Surrogate-model predictions

Task: estimate the estimated HSE06 result for K substituting for Ga paired with an extra, interstitial O atom in monoclinic Ga2O3 (remark: shallow levels aren't counted).
Answer: ε(+1/0) − E_V 1.15 eV